| Compound | Space group | Case | Theory | Remark | Transition level above valence band (0/-1) [eV] |
|---|---|---|---|---|---|
| sinoite (disilicon dinitride oxide) | - | O vacancy (VO) | ML-r2SCAN with HSE06 band edges | further charges may be stable | 5.76 |
| BaGeTeO6 | P312 | Sn on Te's site | ML-r2SCAN with HSE06 band edges | further charges may be stable | 1.83 |